Learned estimates of DFT results for real and hypothetical materials (not simulated directly):

We ran ML-DFT (r2SCAN) on triclinic Rb<sub>2</sub>Nb<sub>2</sub>Tl<sub>2</sub>Ge<sub>2</sub>O<sub>11</sub> (P-1) (remark: without LO-TO splitting) and found that its highest Γ-point phonon frequency is 923 cm-1.
When ZnMoF5 (I-4) is calculated with ML-r²SCAN+U (remark: without LO-TO splitting), the highest Γ-point phonon frequency is 596 cm-1.
When CeYPd3Pt5 (I4/mmm) is calculated with ML-DFT (r2SCAN) (remark: without LO-TO splitting), the highest Γ-point phonon frequency is 214 cm-1.
When Mg5Zn5In4P12 (P63) is calculated with ML-DFT (r2SCAN) (remark: without LO-TO splitting), the highest Γ-point phonon frequency is 394 cm-1.
We ran ML-DFT (r2SCAN) on DyGa3(BO3)4 (R32) (remark: without LO-TO splitting) and found that its highest Γ-point phonon frequency is 1332 cm-1.
We ran ML-DFT (r2SCAN) on orthorhombic Si<sub>5</sub>Ag<sub>2</sub>Pd<sub>2</sub> (Pmm2) (remark: without LO-TO splitting) and found that its highest Γ-point phonon frequency is 429 cm-1.
When Sm2Ge2O7 (P-1) is calculated with ML-r²SCAN0 (remark: without LO-TO splitting), the highest Γ-point phonon frequency is 898 cm-1.
When monoclinic NaAl<sub>4</sub>O<sub>5</sub>(OH)<sub>3</sub> (Pm) is calculated with ML-DFT (r2SCAN) (remark: without LO-TO splitting), the highest Γ-point phonon frequency is 3127 cm-1.
When Ba8La7Mn7HgTe30 (P21/c) is calculated with ML-r²SCAN+rVV10 (remark: without LO-TO splitting), the highest Γ-point phonon frequency is 221 cm-1.
When cubic Sr<sub>2</sub>FeTaO<sub>6</sub> (Fm-3m) is calculated with ML-r²SCAN+U (remark: without LO-TO splitting), the highest Γ-point phonon frequency is 867 cm-1.
When orthorhombic LaPd<sub>12</sub>B<sub>6</sub> (Cmc2<sub>1</sub>) is calculated with ML-DFT (r2SCAN) (remark: without LO-TO splitting), the highest Γ-point phonon frequency is 642 cm-1.
When Ba2Mg10Cr3N11 (C2/c) is calculated with ML-DFT (r2SCAN) (remark: without LO-TO splitting), the highest Γ-point phonon frequency is 822 cm-1.